# Properties predicted by machine learning for possibly hypothetical materials

the CdTe–CdS0.125Se0.25Te0.625 heterointerface, coherently strained to (001)-oriented CdTe was studied in ML-HSE06 + SOC (remark: this method failed a lab check), where its hole barrier from the first layer into the second equals 0.09 eV.
AlSb/In0.25Al0.75As0.1875Sb0.8125 on AlP(001) was studied in ML-HSE06 + SOC (remark: this method failed a lab check), where its hole barrier from the first layer into the second equals -0.05 eV.
Within ML-HSE06 + SOC, the SiGe (Ge content 87.5%)–Si0.875Ge0.03125Sn0.09375 heterointerface, coherently strained to (001)-oriented Ge (remark: this method failed a lab check) is found to have a hole barrier from the first layer into the second of 0.33 eV.
Within ML-HSE06 + SOC, In0.1875Ga0.8125As0.6875Sb0.3125/Al0.375Ga0.625As on GaSb(001) (remark: this method failed a lab check) is found to have a hole barrier from the first layer into the second of 0.26 eV.